Machine-learning estimates, not calculations

Formula & Functional & Remark & Result \\
\hline
P2$_{1}$/c Pd$_{7}$Se$_{2}$(001) with a Pm$\bar{3}$n Nb$_{3}$Sn(110) overlayer & ML-r2SCAN+rVV10 & - & work per unit area to separate the interface into two free surfaces 4.58 J/m² \\
P6$_{3}$/mmc Cr$_{2}$AlC(0001) with a Pm$\bar{3}$n Nb$_{3}$Pt(110) overlayer & ML-r2SCAN+rVV10 & - & work per unit area to separate the interface into two free surfaces 4.77 J/m² \\
Cmcm VB(111) on P-62m Pd2Si(10-10) & ML-r2SCAN+rVV10 & - & work per unit area to separate the interface into two free surfaces 3.45 J/m² \\
Zr(0001) on B-ended ReB2(0001) (rhenium diboride structure) & ML-r2SCAN+rVV10 & this method has passed no lab check, and failed one on pairs that react & reversible work per unit area to separate the interface into two free surfaces 4.89 J/m² \\
Pm$\bar{3}$n V$_{3}$Si(110) with a Fm$\bar{3}$m Co$_{2}$FeAl(110) overlayer & ML-r2SCAN+rVV10 & - & work per unit area to separate the interface into two free surfaces 4.51 J/m² \\
Pm-3m LaMg(100) on Fm-3m NaBr(100) & ML-r2SCAN+rVV10 & this method failed a lab check: work of separation & work per unit area to separate the interface into two free surfaces 0.32 J/m² \\
Fm$\bar{3}$m ZrC(100) with a Pm$\bar{3}$n Mo$_{3}$Ga(100) overlayer & ML-r2SCAN+rVV10 & - & work per unit area to separate the interface into two free surfaces 3.79 J/m² \\
Zn(0001) on Ga-ended Ti2GaC(0001) (211 MAX structure) & ML-r2SCAN+rVV10 & this method has passed no lab check, and failed one on pairs that react & reversible work per unit area to separate the interface into two free surfaces 1.72 J/m² \\